# Output of a DFT surrogate for known or invented materials

Compound & Theory & Remark & ω_max(Γ) [cm^-1] \\
\hline
stillwellite-type strontium borophosphate & ML-PBE0 & without LO-TO splitting & 1266 \\